## P-3m1 NiTe2(0001) on C2/m MgMoO4(110)
ML-r2SCAN+rVV10 results
remark: this method failed a lab check
work of separation: 0.29 J/m²

## HfSn on AlGaSb2(001)
ML-r2SCAN with HSE06 band edges results
remark: this method failed a lab check
electron barrier: 0.41 eV

## P6₃mc AlN(112̄0) covered by P4/mmm CoPt(100)
ML-r2SCAN+rVV10 with HSE06 band edges results
remark: this method failed a lab check
electron barrier: 3.12 eV

## amorphous Ta35Hf33Al17La15 oxynitride with 9% N
ML-r²SCAN results
remark: a learned potential made the glass
static dielectric constant: 19.1